Calculated results with some random noise added

crystal, symmetry, case, theory, remark, result
wurtzite AlN, P63mc, single Ca atom replacing Al and B occupying one Al site on neighbouring sites, approximate HSE06, -, 0/-1 level relative to the VBM 1.95 eV
HfO2, Pca21, tungsten substituting for hafnium, approximate HSE06, -, transition level above valence band (+1/0) 3.89 eV
rhombohedral LaAlO3, -, complex of substitutional Mg on the Al site and interstitial H at nearest-neighbour separation, approximate HSE06, -, position of the +1/0 level above the VBM 0 eV
rutile SnO2, -, nearest-neighbour configuration of Ga on the Sn sublattice and Ga on the Sn sublattice, approximate HSE06, -, location of ε(-1/-2) above the valence band edge 0.94 eV
wurtzite GaN, -, complex of C replacing a Ga atom and Mg substituting for Ga, approximate HSE06, -, transition level for +1/0 relative to the VBM 0.6 eV
α-quartz SiO2, -, nearest-neighbour pair of the F_i defect and one F atom in an interstitial position, approximate HSE06, the host may rearrange around F_i–F_i(0), location of ε(0/-2) above the valence band edge 3.52 eV
alpha-Al2O3, -, C_O-Cu_i complex, approximate HSE06, C_O–Cu_i(+4) may not be converged; the host may rearrange around C_O–Cu_i(+3); a level of C_O–Cu_i may be missing, transition level above valence band (+4/+3) 1.89 eV
cubic Sc2O3, Ia-3, complex of F substituting for O and Mg on the Sc sublattice at nearest-neighbour separation, approximate HSE06, a level of F_O–Mg_Sc(-2) may be missing, transition level for 0/-2 relative to the VBM 5.22 eV
hexagonal La2O3, -, complex of an Al_La substitution and substitutional nitrogen on the oxygen sublattice, approximate HSE06, the host may rearrange around Al_La–N_O(+7); Al_La–N_O(+7) may not be converged; Al_La–N_O(+5) may not be converged, location of ε(+7/+5) above the valence band edge 0.81 eV
rutile GeO2, -, substitutional F on the O site next to a vacant Ge site, approximate HSE06, the host may rearrange around F_O–v_Ge(0); F_O–v_Ge can rearrange into a lower defect, "0/-2 level, VBM-referenced 1.35 eV"
"crystalline InGaZnO4, with Ga and Zn ordered in rows", -, N on O's site next to a vacancy of Zn, approximate HSE06, N_O–v_Zn(+2) can rearrange into a lower defect; the host may rearrange around N_O–v_Zn(+2); the host may rearrange around N_O–v_Zn(+1); N_O–v_Zn can rearrange into a lower defect, transition level above valence band (+2/+1) 2.04 eV
zinc-blende CdTe, -, Cl in place of one Te atom beside Cl on the Te site, approximate HSE06, the host may rearrange around Cl_Te–Cl_Te(0), "+2/0 level, VBM-referenced 1.06 eV"
monoclinic ZrO2, -, vacant Zr site immediately neighbouring the H interstitial, approximate HSE06, the host may rearrange around v_Zr–H_i(0), energy of the 0/-3 transition above the valence band top 2.08 eV
zinc-blende GaAs, F-43m, As_Ga-Cu_Ga pair, approximate HSE06, -, "0/-1 level, VBM-referenced 1.23 eV"
rock-salt MgO, -, nearest-neighbor pair of boron substituting for magnesium and substitutional aluminum on the magnesium sublattice, approximate HSE06, Al_Mg–B_Mg(-1) has rearranged away from the named sites; Al_Mg–B_Mg can rearrange into a lower defect, transition level above valence band (+1/-1) 5.5 eV
β-Ga2O3, -, Li on Ga's site next to Li on Ga's site, approximate HSE06, -, transition level above valence band (-1/-3) 1.93 eV
orthorhombic Si2N2O, -, F-on-O substitution in the first coordination shell of P at a site normally held by Si, approximate HSE06, some electrons of F_O–P_Si(-4) may be the host's own; F_O–P_Si(-4) may not be converged, E(-2/-4) − E_VBM 5.28 eV
germanium, -, C occupying one Ge site and a vacancy on the Ge sublattice side by side, approximate HSE06, -, ε(0/-1) referenced to the valence band edge 0.58 eV
bulk 2H-MoS2, -, nearest-neighbour pair of interstitial H and one F atom in place of a host S atom, approximate HSE06, -, 0/-1 charge-state transition energy above the VBM 0.81 eV
4H-SiC, P63mc, Cl on C's site next to interstitial N, approximate HSE06, Cl_C–N_i(+2) is lower with its parts further apart, ε(+2/0) referenced to the valence band edge 1.81 eV
cuprite Cu2O, -, V_O defect paired with interstitial H at nearest-neighbour distance, approximate HSE06, the atom fills the vacancy, energy of the +1/-1 transition above the valence band top 1.52 eV
"Hf0.5Zr0.5O2 in hafnia's polar orthorhombic form, with Hf and Zr in alternate (001) planes", -, nearest-neighbour pair of the Ta-on-Hf substitution and an empty Hf lattice site, approximate HSE06, the host may rearrange around Ta_Hf–v_Hf(0), 0/-1 level relative to the VBM 1.93 eV
wurtzite ZnO, -, first-neighbour pair formed by a single Ag atom replacing Zn and the N_O substitutional defect, approximate HSE06, -, +3/+2 thermodynamic level (from VBM) 0.18 eV
β-Si3N4, -, P occupying one Si site as a nearest neighbour of C substituting for N, approximate HSE06, -, (+2/+1) level measured from the valence band maximum 0.13 eV
zircon (ZrSiO4), -, F substituting for O and N substituting for O side by side, approximate HSE06, -, E(+2/+1) − E_VBM 1.07 eV
zinc-blende GaP, -, Mg on the Ga sublattice directly beside a single Ga vacancy, approximate HSE06, Mg_Ga–v_Ga can rearrange into a lower defect, "-2/-3 level, VBM-referenced 1.71 eV"
cubic BAs, F-43m, Be-on-B substitution as a nearest neighbour of the Be_B substitutional defect, approximate HSE06, -, 0/-1 thermodynamic level (from VBM) -0.4 eV
cubic BN, -, O occupying one N site directly beside Be on the B sublattice, approximate HSE06, at or just beyond a band edge in HSE06, 0/-2 thermodynamic level (from VBM) 5.96 eV
C, Fd-3m, N on C's site next to O on C's site, approximate HSE06, -, transition level above valence band (+1/0) 2.53 eV